Neural-network predictions for possibly hypothetical materials (not first-principles results)

crystal, symmetry, functional, remark, result
Pr2GeAs2Se8, P2_1/c, ML-r2SCAN + SOC, -, conduction spin splitting 0.0 meV
cubic YAg(100)/cubic Y2Ti2O7(100) interface, -, ML-r2SCAN+rVV10 with HSE06 band edges, this method failed a lab check, hole barrier 4.04 eV
Sr2LaCr2BiPt2, Amm2, ML-DFT-r2SCAN, -, colour CIELAB (L*) 71.7
Ce4Tl2FeRu4Au8, Cmmm, ML-DFT-r2SCAN, -, lowest plasma frequency 1.83 eV